A fitted model's guesses for possibly hypothetical materials (not calculations):

We ran ML-r2SCAN+rVV10 on CuPd(110) on CaF2(110) (fluorite structure) (remark: this method failed a lab check) and found that its work of separation is 0.60 J/m².
When glassy Hf0.83Lu0.17O0.33N1.05 is calculated with ML-r2SCAN with HSE06's shift (remark: a learned potential made the glass; this method failed a lab check), the estimated Tauc gap is 2.87 eV.
When cubic CoSi2(110)/cubic ZnAl2O4(110), fit 2 is calculated with ML-r2SCAN+rVV10 with HSE06 band edges (remark: this method failed a lab check), the electron barrier is 2.30 eV.
We ran ML-HSE06+SOC on the interface of Al0.0625Ga0.9375As0.5P0.5 with In0.5Al0.5P (substrate: GaAs(001)) (remark: this method failed a lab check) and found that its hole barrier from the first layer into the second is 0.58 eV.
When Ni8RhS8 (nickel rhodium sulfide) (#225) is calculated with ML-r2SCAN, the shear modulus is 52 GPa.
When Al(111) on V-ended VB2(0001) (aluminium diboride structure) is calculated with ML-r2SCAN+rVV10 (remark: this method failed a lab check), the work of separation is 4.20 J/m².
We ran ML-r2SCAN+rVV10 on Ca2SiS4 (010) (#55) and found that its surface energy is 0.56 J/m².
We ran ML-r2SCAN+rVV10 with HSE06 band edges on the point defect V_S in Er3NiGaS7 (erbium nickel gallium sulfide) (#173) (at the chemical potential limit most favorable to the defect) (remark: further charges may be stable) and found that its formation energy with Fermi level in mid gap is 2.00 eV.
We ran ML-r2SCAN on V3Zn2 (I4/mmm) and found that its bulk modulus is 124 GPa.
We ran ML-r2SCAN+rVV10 on K2RbLu2Br9 (potassium rubidium lutetium bromide) (#164) and found that its mean electron effective mass is 1.25 electron masses.
We ran ML-r2SCAN+rVV10 on P63mc PbI2(0001) [4H polytype] on R3m BaTiO3(11-20) (remark: this method failed a lab check) and found that its work of separation is 0.27 J/m².
When the point defect V_Cd in CdS (cadmium sulfide) (#216) (at the chemical potential limit most favorable to the defect) is calculated with ML-r2SCAN with HSE06 band edges (remark: further charges may be stable), the formation energy with Fermi level in mid gap is 2.22 eV.
We ran ML-DD-r2SCANH with spin-orbit coupling on TiSn2H6O9 (#5) and found that its estimated band gap is 6.13 eV.
When the interface of β-Al1.25Ga0.75O3 with β-Al0.5Ga1.5O3 (substrate: β-Al0.25In0.25Ga1.5O3(010)) is calculated with an ML model of a dielectric-dependent hybrid+SOC (remark: this method failed a lab check), the hole barrier from the first layer into the second is -0.14 eV.
When the (111) face of HfN (hafnium nitride) (#225) is calculated with ML-r2SCAN, the work function is 4.29 eV.
We ran ML-r2SCAN+rVV10 on glassy Zr0.65Al0.35O1.67N0.11 (remark: a learned potential made the glass) and found that its density is 4.84 g/cm³.